All results below come from a machine-learned surrogate that estimates what the named method would give; none is a calculation or measurement. Some random noise has been added.

ML-predicted r²SCAN+rVV10 puts the relaxed separation energy per unit area for Cd(0001) on B-terminated AlB2(0001) with 0.71 ML of O between them (remark: this method has passed no lab check, and failed one on pairs that react) at 0.7 J/m².
Property: binding energy E<sub>b</sub> (neutral pair from neutral constituents, positive = bound); system: Be on Ga's site next to Fe on Ga's site in zinc-blende GaP (F-43m); ML-predicted hybrid DFT (HSE06) value: about 0.5 eV.
Our ML-predicted DFT (r2SCAN) estimate of the bulk-to-interface transfer energy (dopant energy at the best interface site minus that in the semiconductor) for S at an interstitial site at an interface site in the amorphous La0.6Al0.4O1.5/Ge(100) stack (remark: an idealized interface; a learned potential made the glass) is -2.1 eV.
This section concerns Na in an interstitial position next to Cl in an interstitial position (Na_i–Cl_i) in diamond cubic Si, whose binding energy (positive if they attract) (between neutral defects) in ML-predicted hybrid DFT (HSE06) is about 1.06 eV.
Our ML-predicted DFT (r2SCAN) estimate of the separation energy per unit area (after relaxation, impurity kept on the side that minimizes the energy) for the Ag(111)/W2C(101) stack with 1.4e15 B atoms per square centimetre between the layers (remark: not checked against measurements) is 1.3 J/m².
Modelling an interstitial Na atom located at the Ge(100)/Li (bcc) boundary (remark: an idealized interface) with ML-predicted DFT (r2SCAN), one finds that the solute segregation energy (energy with the dopant at its preferred interface site less that with it in the semiconductor) is -0.3 eV.
If ML-predicted hybrid DFT (HSE06) is used for a nearest-neighbor Br_{O}–P_{O} pair in zircon (ZrSiO4), the resulting binding energy for neutral defects (positive = bound) is about 3.71 eV.
The ML-predicted DFT (r2SCAN) result for the interface segregation energy of B on a host lattice site at the interface of SiGe(100) with an overlayer of V (remark: an idealized interface) is -0.8 eV.
Note on Nb on Ge's site next to interstitial Al in zinc-blende SiGe (F-43m, an ordered alloy): complex binding energy (positive = bound) for neutral pair from neutral constituents with ML-predicted hybrid DFT (HSE06) is about 3.3 eV.
Note on the Nb(110)/tetragonal zirconia-structured ZrO2(101) boundary decorated with an amount of B equivalent to 1.00 ML (remark: not checked against measurements): work of separation (relaxed, with the impurity staying on whichever surface gives the lower energy) with ML-predicted DFT (r2SCAN) is 1.2 J/m².
We consider the PtSn/Si(110) heterointerface hosting an extra Na atom between lattice sites (remark: an idealized interface), for which the ML-predicted DFT (r2SCAN) interfacial segregation energy is -1.7 eV.
ML-predicted DFT (r2SCAN) | the Co/Si(100) interface with substitutional S (remark: an idealized interface) | segregation energy (negative when the best interface site is more stable than a site inside the semiconductor) | -2.7 eV
For a scandium interstitial next to a phosphorus dopant on a boron site in hexagonal boron nitride, the binding energy (positive if they attract) (between neutral defects) expected from ML-predicted hybrid DFT (HSE06) is 2.7 eV.
Applied to Cr on Zn's site next to interstitial Nb in ZnTe (F-43m), ML-predicted hybrid DFT (HSE06) gives the binding energy (positive if they attract) (between neutral defects) as 2.3 eV.
ML-predicted hybrid DFT (HSE06) | Cu on Si's site next to F on Ge's site in zinc-blende SiGe (F-43m, an ordered alloy) | pair binding energy for neutral pair from neutral constituents (positive means attraction) | about 2.5 eV
Density functional theory with ML-predicted DFT (r2SCAN) puts the relaxed work of separation for In(101)/Al-terminated V2AlC(0001) with B at a dose of 4.6e14 cm^-2 between film and substrate (remark: not checked against measurements) at 1.02 J/m².
